Surrogate-model predictions

Crystal	Theory	Remark	Result
I41/amd Sn(100) on P63/mmc GaS(0001)	ML-r2SCAN+rVV10	this method failed a lab check: work of separation	work per unit area to separate the interface into two free surfaces 0.31 J/m^2
RuO$_2$(100)/Pt$_3$Sn(111) interface	ML-r2SCAN+rVV10	this method has passed no lab check, and failed one on pairs that react	reversible work per unit area to separate the interface into two free surfaces 1.46 J/m^2
TaSi$_2$(10$\bar{1}$1)/Sm(0001)	ML-r2SCAN+rVV10	-	work per unit area to separate the interface into two free surfaces 3.04 J/m^2
P21/c MoO2(010) on Pm-3m LuPd(110)	ML-r2SCAN+rVV10	-	work per unit area to separate the interface into two free surfaces 2.51 J/m^2
Ag(100)/LuIr$_2$(100)	ML-r2SCAN+rVV10	-	work per unit area to separate the interface into two free surfaces 2.59 J/m^2
TaB$_2$(10$\bar{1}$1)/ScPt$_3$(111)	ML-r2SCAN+rVV10	-	work per unit area to separate the interface into two free surfaces 3.46 J/m^2
P21/m TaSe3(001) on Fm-3m Li2Se(110)	ML-r2SCAN+rVV10	this method failed a lab check: work of separation	work per unit area to separate the interface into two free surfaces 0.34 J/m^2
Ge$_2$As$_2$Te$_5$(0001)/rhombohedral MoS$_2$(0001)	ML-r2SCAN+rVV10	-	work per unit area to separate the interface into two free surfaces 0.29 J/m^2
BaWO$_4$(001)/Na(110) interface	ML-r2SCAN+rVV10	this method failed a lab check: a work of adhesion's change between two substrates	reversible work per unit area to separate the interface into two free surfaces 0.47 J/m^2
Cr(110)/As$_2$Se$_3$(010)	ML-r2SCAN+rVV10	this method failed a lab check: work of separation	work per unit area to separate the interface into two free surfaces 2.28 J/m^2
Sc$_3$InN(110)/tetragonal HfO$_2$(100)	ML-r2SCAN+rVV10	this method failed a lab check: work of separation	work per unit area to separate the interface into two free surfaces 2.14 J/m^2
PtGe$_2$(101)/TiO(20$\bar{1}$)	ML-r2SCAN+rVV10	-	work per unit area to separate the interface into two free surfaces 2.37 J/m^2
Al(100)/FeSe$_2$(101)	ML-r2SCAN+rVV10	this method failed a lab check: work of separation	work per unit area to separate the interface into two free surfaces 1.14 J/m^2
RbHoSe$_2$(11$\bar{2}$0)/KYS$_2$(0001)	ML-r2SCAN+rVV10	-	work per unit area to separate the interface into two free surfaces 0.33 J/m^2
HfIr$_3$(111)/Ru(0001)	ML-r2SCAN+rVV10	-	work per unit area to separate the interface into two free surfaces 6.1 J/m^2
Nb$_5$Te$_4$(110)/Au(110)	ML-r2SCAN+rVV10	-	work per unit area to separate the interface into two free surfaces 1.3 J/m^2
TbAs(100)/Cu$_2$SnTe$_3$(010)	ML-r2SCAN+rVV10	-	work per unit area to separate the interface into two free surfaces 0.57 J/m^2
BaAg$_5$(0001)/Cr$_2$AlC(0001)	ML-r2SCAN+rVV10	-	work per unit area to separate the interface into two free surfaces 3 J/m^2
I4/mcm Hf2Ge(211) on I4/mmm Ca4Sb2O(001)	ML-r2SCAN+rVV10	this method failed a lab check: work of separation	work per unit area to separate the interface into two free surfaces 1.28 J/m^2
NbP(001)/Gd$_2$BiO$_2$(001)	ML-r2SCAN+rVV10	-	work per unit area to separate the interface into two free surfaces 2.67 J/m^2
P-3m1 Ta2C(0001) on R-3m SrCN2(11-20)	ML-r2SCAN+rVV10	this method failed a lab check: work of separation	work per unit area to separate the interface into two free surfaces 1.18 J/m^2
Pt$_3$Ge(101)/Ca(100)	ML-r2SCAN+rVV10	-	work per unit area to separate the interface into two free surfaces 2.91 J/m^2
R-3m B(01-12) on P-3m1 Ge2As2Te5(0001)	ML-r2SCAN+rVV10	-	work per unit area to separate the interface into two free surfaces 2.27 J/m^2
Hf$_5$Te$_4$(100)/Y$_3$Ge$_5$(010)	ML-r2SCAN+rVV10	-	work per unit area to separate the interface into two free surfaces 1.22 J/m^2